{"compound": "GeSiS4", "space_group": "#82", "system": "N on the S site", "method": "ML-hybrid DFT (HSE06)", "remark": "further charges may be stable", "(0/−) CTL above the VBM [eV]": 1.2}
{"compound": "FCu9", "space_group": "C2/m", "method": "ML-DFT (r2SCAN)", "ωp [eV]": 6.2}